Estimated by a model fitted to DFT

| crystal | space group | case | theory | remark | result |
|---|---|---|---|---|---|
| HfO2 | Pca21 | single F interstitial adjacent to an interstitial C atom | surrogate HSE06 | shallow levels aren't counted | transition level above valence band (-1/-3) 3.91 eV |
| 3C-SiC | - | nearest-neighbour pair of substitutional Al on the Si site and one Be atom in place of a host Si atom | surrogate HSE06 | shallow levels aren't counted | -1/-2 thermodynamic level (from VBM) 0.92 eV |